{"compound": "orthorhombic RuWO4N", "space_group": "No. 65", "system": "(1 1 2) face", "method": "ML-RPBE", "energy of adsorption of HCOO (GGA-RPBE) [eV]": -1.01}